Estimates for ideal, clean interfaces

When rhombohedral RbHoSe2(10-14) covered by cubic lead telluride (111) is calculated with surrogate r²SCAN+rVV10, the interface separation energy is 0.43 J m⁻².